Calculated results with some random noise added

Formula  System  Functional  Pair binding energy at total charge -2 [eV]
diamond (C)  nearest-neighbor pair of magnesium at a carbon site and beryllium in place of one carbon atom  approximate HSE06  3.86